Rough figures, taken from calculations and perturbed at random

approximate HSE06 gives the Sc_Hf-Zr_Hf pair in m-HfO2 a Fermi-level-dependent binding energy at the conduction band's bottom of 0.14 eV.

approximate r2SCAN predicts that interstitially diffusing Cu with charge 0 in BN (space group P63/mmc) (hexagonal, unpaired electrons: 1) has a kinetic barrier to long-range diffusion (within the (0 0 1) plane) of 0.66 eV.

approximate HSE06 gives Ti on Si's site next to interstitial C in 4H-SiC a location of ε(0/-1) above the valence band edge of 2.07 eV.

approximate HSE06 gives a nearest-neighbor pair of C replacing an As atom and a B_Ga substitution in zinc-blende GaAs (space group F-43m) a binding energy (positive if they attract) (B_Ga(0) + C_As(-1) → B_Ga–C_As(-1)) of -0.47 eV.

approximate HSE06 gives Zn_int, q = 0 in ZrO2 (monoclinic) a diffusion barrier (at least along [0 1 0]) of 3.12 eV.

approximate HSE06 gives Be on Al's site next to Zn on Al's site in wurtzite AlN a complex binding energy with E_F at mid-gap of -0.14 eV.

approximate HSE06 predicts that the Sn_Si-Te_Si pair in silicon has an energy gain upon Sn_Si(0) + Te_Si(+2) → Sn_Si–Te_Si(+2) of 0.02 eV.

approximate HSE06 gives the Ga_Al-Y_Al complex in α-Al2O3 a complex binding energy for total charge +1 of 0.45 eV.